Estimates for ideal, clean interfaces

According to surrogate r2SCAN+rVV10, Y₂BiO₂ (001) grown on SiSe₂ (110) (remark: this method failed a lab check: work of separation) has a work of separation W_sep of 1.99 J/m^2.